1. In0.5Al0.4375Ga0.0625P/Zn0.625Cd0.375S0.5Se0.5 on MgS(001): ML-HSE06 with spin–orbit coupling (remark: this method failed a lab check) valence band discontinuity ΔE_v (positive if higher in the first layer) 0.43 eV